Predictions of a model fitted to DFT for real and hypothetical materials (not calculations).

ML-r2SCAN run on rubidium scandium double tungstate (space group No. 62) finished: effective mass of electrons along the crystallographic c axis = 4.2 m₀
ML-r2SCAN run on La₂NH₃ (space group No. 164) finished: effective mass of electrons along the crystallographic c axis = 0.71 m₀
ML-r2SCAN run on AgMg₂GaTe₄ (space group No. 82) finished: effective mass of electrons along the crystallographic c axis = 0.209 m₀
ML-r2SCAN+rVV10 run on Sr₂TeBr₂ (space group No. 164) finished: effective mass of electrons along the crystallographic c axis = 0.74 m₀
ML-r2SCAN run on Sr₄HfTi₃O₁₂ (space group No. 4) finished: effective mass of electrons along the crystallographic c axis = 1.00 m₀
ML-r2SCAN run on SrMg₃(CO₃)₄ (space group No. 155) finished: effective mass of electrons along the crystallographic c axis = 2.82 m₀
ML-r2SCAN+U run on Na₂CuF₆ (space group No. 136) finished: effective mass of electrons along the crystallographic c axis = 10.4 m₀
ML-r2SCAN+rVV10 run on LiTl₂SbS₄ (space group No. 82) finished: effective mass of electrons along the crystallographic c axis = 0.92 m₀
ML-r2SCAN+rVV10 run on Na₃LiBr₄ (space group No. 65) finished: effective mass of electrons along the crystallographic c axis = 0.31 m₀
ML-r2SCAN run on Te₁₀S₁₉ (space group No. 86) finished: effective mass of electrons along the crystallographic c axis = 0.58 m₀
ML-r2SCAN run on Ag₆RhPb₃F₁₅ (space group No. 146) finished: effective mass of electrons along the crystallographic c axis = 1.94 m₀
ML-r2SCAN+rVV10 run on CaGe₇B₂H₁₄N₁₀ (space group No. 5) finished: effective mass of electrons along the crystallographic c axis = 0.69 m₀
ML-r2SCAN run on SrZrV₂O₈ (space group No. 12) finished: effective mass of electrons along the crystallographic c axis = 2.9 m₀
ML-r2SCAN run on KAl₃Tl₂RhF₁₅ (space group No. 166) finished: effective mass of electrons along the crystallographic c axis = 12.7 m₀
ML-r2SCAN run on Nd₃Sm₃Sb₂O₆ (space group No. 33) finished: effective mass of electrons along the crystallographic c axis = 1.51 m₀
ML-r2SCAN+U+rVV10 run on TlLa₂Cl₆ (space group No. 162) finished: effective mass of electrons along the crystallographic c axis = 11.4 m₀
ML-r2SCAN run on RaCa₂ZnS₄ (space group No. 70) finished: effective mass of electrons along the crystallographic c axis = 0.70 m₀
ML-r2SCAN+U run on BaInNiF6 (space group P3m1) finished: effective mass of electrons along the crystallographic c axis = 2.9 m₀
ML-r2SCAN+rVV10 run on Mg4GeO5 (space group I4) finished: effective mass of electrons along the crystallographic c axis = 0.90 m₀
ML-r2SCAN+U run on Ba2YNbO6 (space group C2/m) finished: effective mass of electrons along the crystallographic c axis = 0.61 m₀
ML-r2SCAN run on Sr₂CdSi₂O₇ (space group No. 113) finished: effective mass of electrons along the crystallographic c axis = 0.49 m₀
ML-r2SCAN+U+rVV10 run on KTlCoCl₄ (space group No. 11) finished: effective mass of electrons along the crystallographic c axis = 18.7 m₀
ML-r2SCAN+rVV10 run on CaNb₂Se₆ (space group No. 162) finished: effective mass of electrons along the crystallographic c axis = 2.12 m₀
ML-r2SCAN+rVV10 run on Tl₃Y₃US₈ (space group No. 166) finished: effective mass of electrons along the crystallographic c axis = 9.1 m₀